Within ML-r2SCAN+rVV10 with HSE06 band edges, Cmcm BaPd(010) on Fm-3m CaF2(111) (remark: this method failed a lab check) is found to have a hole barrier of 7.91 eV.
Within ML-r2SCAN+rVV10 with HSE06 band edges, Ccce AuSn4(010) on F-43m BeSe(100) (remark: this method failed a lab check) is found to have a hole barrier of 1.39 eV.
Within ML-r2SCAN+rVV10 with HSE06 band edges, Na (100) on top of BAs (110) (remark: this method failed a lab check) is found to have a hole barrier of 0.48 eV.
Within ML-r2SCAN+rVV10 with HSE06 band edges, TiSe2 (0001) on top of LaInO3 (110) (remark: this method failed a lab check) is found to have a hole barrier of 1.28 eV.
Within ML-r2SCAN+rVV10 with HSE06 band edges, TiRu (111) on top of SrS (100), lattice match 2 (remark: this method failed a lab check) is found to have a hole barrier of 2.84 eV.
Within ML-r2SCAN+rVV10 with HSE06 band edges, ThSe (100) on top of InGaP2 (100) [zincblende (110)] (remark: this method failed a lab check) is found to have a hole barrier of 0.86 eV.
Within ML-r2SCAN+rVV10 with HSE06 band edges, V2AlC (0001) on top of AcOBr (001) (remark: this method failed a lab check) is found to have a hole barrier of 4.02 eV.
Within ML-r2SCAN+rVV10 with HSE06 band edges, Fm-3m CoSi2(110) on P4/nmm AgLaOS(001) (remark: this method failed a lab check) is found to have a hole barrier of 0.66 eV.
Within ML-r2SCAN+rVV10 with HSE06 band edges, HoRh (110) on top of CuSbS2 (001) (remark: this method failed a lab check; 4f levels left out) is found to have a hole barrier of 1.05 eV.
Within ML-r2SCAN+rVV10 with HSE06 band edges, Ni3Ge (110) on top of AlP (110) (remark: this method failed a lab check) is found to have a hole barrier of 1.42 eV.
Within ML-r2SCAN+rVV10 with HSE06 band edges, Fe3Al2Si4 (001) on top of Tl2BeF4 (001) (remark: this method failed a lab check) is found to have a hole barrier of 3.62 eV.
Within ML-r2SCAN+rVV10 with HSE06 band edges, TmTl (100) on top of AgGaS2 (101) (remark: this method failed a lab check; 4f levels left out) is found to have a hole barrier of 1.74 eV.
Within ML-r2SCAN+rVV10 with HSE06 band edges, FeCo (110) on top of CaZn2As2 (10-11) (remark: this method failed a lab check) is found to have a hole barrier of 0.53 eV.
PtTe (0001) on top of rhombohedral Al2O3 (0001) was studied in ML-r2SCAN+rVV10 with HSE06 band edges (remark: this method failed a lab check), where its hole barrier equals 2.54 eV.
Within ML-r2SCAN+rVV10 with HSE06 band edges, TiAl3 (001) on top of GeAsSe (001) (remark: this method failed a lab check) is found to have a hole barrier of 1.06 eV.
Ni2Si (001) on top of MgO (100), lattice match 2 was studied in ML-r2SCAN+rVV10 with HSE06 band edges (remark: this method failed a lab check), where its hole barrier equals 3.55 eV.